These calculated values have been blurred a little, so none is exact

{"compound": "quartz-type GeO2", "system": "Zr on interstitial sites in the +2 charge state", "method": "approximate r2SCAN", "remark": "At the highest saddle the closed shell isn't the lowest electronic state", "energy barrier for diffusion (excluding formation) (along [0 0 1]) [eV]": 2.35}
{"compound": "beta-Ga2O3", "system": "1NN complex of Ca substituting for Ga with Be substituting for Ga", "method": "approximate HSE06", "remark": "the host may rearrange around Be_Ga–Ca_Ga(+1)", "binding energy (positive if they attract) (Be_Ga(+1) + Ca_Ga(0) → Be_Ga–Ca_Ga(+1)) [eV]": 1.02}
{"compound": "bulk 2H-MoS2", "system": "complex of a Cl_S substitution and a H_i interstitial", "method": "approximate HSE06", "energy of the +2/0 transition below the conduction band bottom [eV]": 1.22}
{"compound": "cubic In2O3", "system": "complex of a Mg_In substitution and Zn substituting for In", "method": "approximate HSE06", "thermodynamic 0/-2 level above the valence band [eV]": 1.91}
{"compound": "polar orthorhombic HfO2", "system": "vacancy on the Hf site paired with an extra, interstitial H atom", "method": "approximate HSE06", "remark": "the host may rearrange around v_Hf–H_i(0)", "ε(0/-1) above the valence band maximum [eV]": 2.11}
{"compound": "α-Al2O3", "system": "C on O's site next to Ga on Al's site", "method": "approximate HSE06", "remark": "C_O–Ga_Al(+4) may not be converged; C_O(+4) may not be converged", "stabilization energy of the pair in C_O(+4) + Ga_Al(0) → C_O–Ga_Al(+4) [eV]": 0.12}
{"compound": "cubic Y2O3", "system": "aluminum atom occupying an yttrium site paired with an O_i interstitial", "method": "approximate HSE06", "pair binding energy (Al_Y(0) + O_i(-2) → Al_Y–O_i(-2)) [eV]": -0.13}
{"compound": "monoclinic ZrO2", "space_group": "P21/c", "system": "nearest-neighbor pair of a vacant O site and a Ga_Zr substitution", "method": "approximate HSE06", "location of ε(+2/+1) above the valence band edge [eV]": 0.32}
{"compound": "zinc-blende GaAs", "space_group": "F-43m", "system": "Ga substituting for As paired with S at an As site", "method": "approximate HSE06", "complex binding energy for total charge 0 [eV]": 0.38}
{"compound": "Ge", "system": "Ru interstitial carrying total charge 0, diamond-cubic, unpaired electrons: 2", "method": "approximate r2SCAN", "migration barrier (in all three dimensions) [eV]": 0.64}
{"compound": "hexagonal La2O3", "system": "Ge_La substitution paired with Y at a La site", "method": "approximate HSE06", "remark": "Ge_La–Y_La(-1) has rearranged away from the named sites; the host may rearrange around Ge_La–Y_La(-1)", "+1/-1 level, VBM-referenced [eV]": 3.32}
{"compound": "HfZrO4", "space_group": "Pc", "system": "nearest-neighbour pair of Mg on the Hf sublattice and substitutional La on the Zr site, an ordered alloy", "method": "approximate HSE06", "remark": "the host may rearrange around La_Zr–Mg_Hf(+2); the host may rearrange around La_Zr–Mg_Hf(+1)", "energy of the +2/+1 transition above the valence band top [eV]": 0.69}
{"compound": "α-quartz SiO2", "system": "Ga on the Si site next to S substituting for O", "method": "approximate HSE06", "remark": "Ga_Si–S_O(+3) has rearranged away from the named sites; Ga_Si–S_O(+3) may not be converged", "(+3/+2) level measured from the valence band maximum [eV]": 0.42}
{"compound": "rutile SnO2", "system": "Ga_Sn-Ga_Sn pair", "method": "approximate HSE06", "complex binding energy, Ga_Sn(-1) + Ga_Sn(-1) → Ga_Sn–Ga_Sn(-2) [eV]": -0.49}
{"compound": "β-Si3N4", "system": "vacancy of N next to interstitial H", "method": "approximate HSE06", "remark": "the host may rearrange around v_N–H_i(0)", "0/-2 level, VBM-referenced [eV]": 4.34}
{"compound": "wurtzite GaN", "space_group": "P63mc", "system": "Sc occupying one Ga site and substitutional Mn on the Ga site side by side", "method": "approximate HSE06", "binding energy (attraction positive) for Mn_Ga(+1) + Sc_Ga(0) → Mn_Ga–Sc_Ga(+1) [eV]": 0.03}
{"compound": "4H-SiC", "system": "C_Si-C_i complex", "method": "approximate HSE06", "complex binding energy with E_F at mid-gap [eV]": 3.46}
{"compound": "diamond (C)", "system": "nearest-neighbour configuration of one S atom in place of a host C atom and substitutional S on the C site", "method": "approximate HSE06", "remark": "S_C–S_C(+3) may not be converged", "transition level above valence band (+3/+2) [eV]": -0.07}
{"compound": "rhombohedral LaAlO3", "space_group": "R-3c", "system": "Mg_Al-Mg_Al pair", "method": "approximate HSE06", "remark": "the host may rearrange around Mg_Al–Mg_Al(0)", "energy released by the reaction Mg_Al(0) + Mg_Al(0) → Mg_Al–Mg_Al(0) [eV]": 0.85}
{"compound": "CdTe", "system": "Si on interstitial sites, q = 0, zinc-blende", "method": "approximate r2SCAN", "migration barrier (in all three dimensions) [eV]": 0.06}
{"compound": "orthorhombic Si2N2O", "system": "vacancy of O next to interstitial H", "method": "approximate HSE06", "transition level above valence band (-1/-2) [eV]": 6.4}
{"compound": "TiO2", "system": "interstitial Sn [+4], rutile", "method": "approximate r2SCAN", "long-range migration barrier (along [1 0 0]) [eV]": 1.69}
{"compound": "wurtzite ZnO", "system": "nearest-neighbour pair of a single Cu atom replacing Zn and a single Sn atom replacing Zn", "method": "approximate HSE06", "neutral complex dissociation energy [eV]": 1.08}
{"compound": "diamond cubic Si", "space_group": "Fd-3m", "system": "Pt on Si's site next to interstitial F", "method": "approximate HSE06", "0/-1 level relative to the VBM [eV]": 0.21}
{"compound": "Mo", "space_group": "Im-3m", "system": "F interstitial, bcc", "method": "approximate r2SCAN", "migration barrier (in all three dimensions) [eV]": 0.07}
{"compound": "wurtzite AlN", "system": "Si on Al's site next to Zn on Al's site", "method": "approximate HSE06", "fixed-charge binding energy (q = 0) [eV]": 0.68}
{"compound": "zinc-blende GaP", "system": "vacant Ga site adjacent to Cd at a site normally held by Ga", "method": "approximate HSE06", "remark": "Cd_Ga–v_Ga(0) can rearrange into a lower defect; the host may rearrange around Cd_Ga–v_Ga(0); Cd_Ga–v_Ga can rearrange into a lower defect", "energy of the 0/-2 transition below the conduction band bottom [eV]": 1.12}
{"compound": "BN", "space_group": "P63/mmc", "system": "migration of interstitial As, hexagonal, charge +1, unpaired electrons: 2", "method": "approximate r2SCAN", "diffusion barrier (within the (0 0 1) plane) [eV]": 0.23}
{"compound": "rock-salt MgO", "system": "Sc_Mg–V_Mg complex, q = -1", "method": "approximate HSE06", "rate-limiting migration barrier (in all three dimensions) [eV]": 2.87}
{"compound": "zinc-blende BAs", "system": "missing As atom", "method": "approximate HSE06", "remark": "v_As(+1) can rearrange into a lower defect; v_As(0) can rearrange into a lower defect", "transition level above valence band (+1/0) [eV]": 1.07}
{"compound": "CoSi2", "space_group": "Fm-3m", "system": "substitutional Ti on the Co sublattice diffusing with a Co vacancy, fluorite-type", "method": "approximate r2SCAN", "migration barrier (in all three dimensions) [eV]": 3.22}
{"compound": "WS2", "space_group": "P63/mmc", "system": "As migration by the interstitial mechanism, bulk 2H, charge -1", "method": "approximate r2SCAN", "remark": "In r2SCAN a form with the displaced host atom further from the guest, or the host further rearranged, lies up to 0.3 eV below the lowest compact form", "migration barrier (within the (0 0 1) plane) [eV]": 0.79}